Estimates for ideal, clean interfaces

Task: estimate the ML-predicted r2SCAN+rVV10 result for I4/mcm Hf2Ge(211) on P63/mmc Dy(10-11).
Answer: work per unit area to separate the interface into two free surfaces 2.61 J/m^2

Task: estimate the ML-predicted r2SCAN+rVV10 result for hexagonal TaSi2(10-10)/tetragonal Mn2Au(001).
Answer: work per unit area to separate the interface into two free surfaces 3.49 J/m^2

Q: What does ML-predicted r2SCAN+rVV10 give for orthorhombic Bi2O2S(110)/tetragonal PrSF(001)?
A: The work per unit area to separate the interface into two free surfaces is 0.52 J/m^2.

Task: estimate the ML-predicted r2SCAN+rVV10 result for Pm-3m Cu3Au(100) on P21/c TaON(100) (remark: this method failed a lab check: work of separation).
Answer: work per unit area to separate the interface into two free surfaces 1.62 J/m^2

Task: estimate the ML-predicted r2SCAN+rVV10 result for bcc Na(110)/cubic PbSe(110) (remark: this method failed a lab check: work of separation).
Answer: work per unit area to separate the interface into two free surfaces 0.67 J/m^2

Q: What does ML-predicted r2SCAN+rVV10 give for cubic NiAl(110)/tetragonal CuAlSe2(103) (remark: this method failed a lab check: work of separation)?
A: The work per unit area to separate the interface into two free surfaces is 1.21 J/m^2.

Task: estimate the ML-predicted r2SCAN+rVV10 result for tetragonal MoSi2(001)/AlB2-type YSi2(10-10).
Answer: work per unit area to separate the interface into two free surfaces 2.19 J/m^2

Q: What does ML-predicted r2SCAN+rVV10 give for hexagonal PtSb(10-10)/hexagonal AuSn(10-11)?
A: The work per unit area to separate the interface into two free surfaces is 1.25 J/m^2.